Properties predicted by machine learning for possibly hypothetical materials (not simulated directly).

With ML-hybrid DFT (HSE06), we obtain for Ca2 N3 Np1 in Cmme, No. 67 a predicted bandgap of 1.52 eV.
Calculations on non-crystalline GeSiAsTeSe (atomic ratio Ge:Si:As:Te:Se = 3:15:21:43:18) with ML-r²SCAN+D3 (remark: a learned potential made the glass) yield a formation energy per atom of -0.02 eV atom⁻¹.
With ML-r²SCAN, quasi-harmonic to first order, we obtain for Pd2 Si3 in R3̄m, No. 166 an αV/3 at room temperature (r2SCAN) of 10.2 ppm/°C.
Calculations on the interface of AlAs with In₀.₀₆₂₅Ga₀.₉₃₇₅As₀.₃₁₂₅Sb₀.₆₈₇₅, (001) orientation, at the in-plane lattice constant of In₀.₂₅Al₀.₇₅P with ML-HSE06 + SOC (remark: this method failed a lab check) yield a band offset CBM(In₀.₀₆₂₅Ga₀.₉₃₇₅As₀.₃₁₂₅Sb₀.₆₈₇₅) − CBM(AlAs) of 0.08 eV.
With ML-HSE06 + SOC, we obtain for Zn0.75Mg0.25S0.8125Te0.1875/Al0.125Ga0.875As0.625P0.375 on MgSe(001) (remark: this method failed a lab check) a band offset VBM(Zn₀.₇₅Mg₀.₂₅S₀.₈₁₂₅Te₀.₁₈₇₅) − VBM(Al₀.₁₂₅Ga₀.₈₇₅As₀.₆₂₅P₀.₃₇₅) of -0.84 eV.
Calculations on CrSi on diamond(001) with ML-DFT (r2SCAN) yield an interface energy of 4.12 J m-2.
With ML-DFT (r2SCAN), we obtain for the a-ZrO₂/RuTi interface, with 4.5 O/nm² at the interface (remark: a learned potential made the glass) an unrelaxed W_sep of 3.97 J m-2.
Calculations on Ag1 B1 Pd1 Pt1 in R3m, No. 160 with ML-DFT (r2SCAN) yield a predicted bandgap of 0.00 eV.
Calculations on neutral Vac_Co in Co3 Sc2 Zn1 in P6₃/mmc, No. 194 (Co-rich) with ML-DFT (r2SCAN) yield a formation energy E_f of 1.58 eV.
Calculations on non-crystalline Sn–Mg–P–O (27.3 at.% Sn, 6 at.% Mg, 1.8 at.% P and 65 at.% O) with ML-r²SCAN+rVV10 (remark: a learned potential made the glass) yield a volumetric mass density of 5.96 g/cc.
Calculations on Li2 O8 Pt1 Rh2 Si1 in Cmc2₁, No. 36 with ML-DFT (r2SCAN) yield a mh* of 4.3 m_e.
Calculations on the (001) surface of TlW2O6Br in C2 with ML-r²SCAN+rVV10 yield a valence band maximum below the vacuum level of 6.83 eV.